Compound & Space group & Theory & ε″(633 nm) \\
\hline
Al2Zn2Sr2Ca & R-3m, rhombohedral & ML-r²SCAN+rVV10 & 13.7 \\